Values estimated by a neural network for real and hypothetical materials

Calculations on IrZn15 [P-6m2] with ML-r²SCAN yield a predicted bandgap energy of 0.00 eV.
With ML-r2SCAN+U, we obtain for Ir2MnSc3(PO4)6 [P1] a heat of formation of -2.55 eV per atom.